| compound | symmetry | theory | me* [m_e] |
|---|---|---|---|
| trigonal Mg2Hg2Te3I2 | P3221 | ML-r2SCAN+rVV10 | 0.39 |
| tetragonal K15Si7AsH35F13 | I4mm | ML-DFT-r2SCAN | 1.08 |
| triclinic C8H8Cs2N4O5S | P-1 | ML-r2SCAN+rVV10 | 10.7 |
| CuCrF6 | P-1 | ML-r2SCAN+U+rVV10 | 6.5 |
| tetragonal NaNdTe4 | P4/nbm | ML-r2SCAN+rVV10 | 0.48 |
| tetragonal ThCdAsN | P4/nmm | ML-DFT-r2SCAN | 0.37 |
| orthorhombic Ag2SiSe3 | Cmc21 | ML-r2SCAN, without spin-orbit coupling, over all directions | 0.162 |
| trigonal BiInSeO6 | P-31c | ML-DFT-r2SCAN | 0.49 |
| hexagonal Ho2Ac(OH)9 | P63/m | ML-DFT-r2SCAN | 0.50 |
| BaMnO(AlO3) | Pnma | ML-r2SCAN+U | 2.8 |
| orthorhombic Ga3OF5 | Cmmm | ML-r2SCAN+U | 0.60 |
| TlLiMnSe2 | I-4m2 | ML-DFT-r2SCAN | 0.68 |